# ML estimates for possibly hypothetical materials (not first-principles results)

Calculations on a BaCo₂(N₂O₇)F₂(001) slab (Pmmn, No. 59) with ML-r2SCAN+U yield a tensile surface stress averaged over directions of 0.33 N/m.
With ML-r²SCAN, we obtain for Co₆SbTe₂ (I4mm, No. 107) a cohesive energy with spin-orbit coupling of 3.69 eV/atom.
Calculations on K₂Mg(SO₄)₂ (R-3m, No. 166) with ML-r²SCAN yield a hole mass (along c) of 8.3 m_e.
Calculations on CaIrAu (Imma, No. 74) with ML-r²SCAN (remark: probably metallic, and in good metals electrons carry most of the heat) yield a minimum lattice thermal conductivity of 0.642 W/(m K).